Estimates, from a fitted model

# ML-estimated C11 [GPa]; ML-estimated Debye temperature [K]; ML-estimated bulk modulus K [GPa]; ML-estimated point of fusion [kelvin]
hexagonal BaNb4O11 (P6_322) = 195, 364, 150, 1722
RhAsS4 = 82, 279, 37, 967
Al3In4P7 = 120, 366, 78, 1478
TmNi2Ga2N = 239, 332, 150, 1436
SiI2 (silicon diiodide) = 25.2, 129, 14, 594
SrY2S4 = 97, 316, 68, 1942
Ge2CuNi = 179, 341, 120, 923
Cd5HgTe6 = 61, 153, 40, 1204
rhombohedral CoInF6 (R-3) = 54, 327, 24, 995
Ni1.88Mg0.12GeO4 = 292, 578, 200, 1989
cubic Ho0.0243Mn2.4057Ba0.47Ca0.12Al1.98Ge3O12 (Ia-3d) = 276, 586, 160, 1695
Mg0.96Mn0.04O2H2 = 156, 570, 41, 995
Eu0.25Sm0.75F3 = 148, 332, 80, 1429
Al0.48Mg3Mn0.52 = 83, 394, 49, 951
Zr2Si5Mn3 = 310, 545, 160, 1855
hexagonal Cl2C (P6_3/mmc) = 14.4, 169, 8, 283
cubic Rb2WO1.1Cl4.9 (Fm-3m) = 22.2, 152, 15, 754
CsZnF3 (cesium zinc trifluoride) = 81, 272, 43, 991
Ca4RuO6 = 157, 451, 130, 1992
Ti3TmY3O12 = 321, 559, 190, 2133
Sc0.39Zr0.1F3.61 = 24.3, 233, 12, 324
CsKCl2 = 37.9, 176, 17, 924
Si3Ga4 = 123, 374, 74, 723
NdMg0.4Cd1.6 = 86, 201, 53, 1190